Surrogate-model predictions

cubic CaF₂(111) covered by hexagonal Ho(101̄1) / estimated r2SCAN+rVV10 (remark: this method failed a lab check: work of separation) / work per unit area to separate the interface into two free surfaces: 0.81 J/m^2
trigonal HfTe₂(0001) covered by tetragonal W₅Si₃(100) / estimated r2SCAN+rVV10 / work per unit area to separate the interface into two free surfaces: 1.14 J/m^2
monoclinic TaSe₃(001) covered by cubic ZrRh₃(110) / estimated r2SCAN+rVV10 / work per unit area to separate the interface into two free surfaces: 2.24 J/m^2
hexagonal PtSn(101̄1) covered by cubic SrMg(100) / estimated r2SCAN+rVV10 / work per unit area to separate the interface into two free surfaces: 2.8 J/m^2
rhombohedral NaYS₂(101̄4) covered by orthorhombic Ag₂SO₄(011) / estimated r2SCAN+rVV10 / work per unit area to separate the interface into two free surfaces: 1.03 J/m^2
Pm-3n Mo3Si(100) on Fm-3m Ir(100) / estimated r2SCAN+rVV10 / work per unit area to separate the interface into two free surfaces: 5.41 J/m^2
Pnma SrTa2O6(001) on P4/nmm SnO(001) / estimated r2SCAN+rVV10 / work per unit area to separate the interface into two free surfaces: 0.4 J/m^2
trigonal CaCd₂P₂(101̄1) covered by tetragonal Ti₅Se₄(110) / estimated r2SCAN+rVV10 (remark: this method failed a lab check: work of separation) / work per unit area to separate the interface into two free surfaces: 0.76 J/m^2